Machine-learning estimates, not calculations

[ML-predicted HSE06] HfO2 (Pca21), nearest-neighbour pair of Zr substituting for Hf and one F atom in an interstitial position: binding energy, neutral complex from neutral partners = 0 eV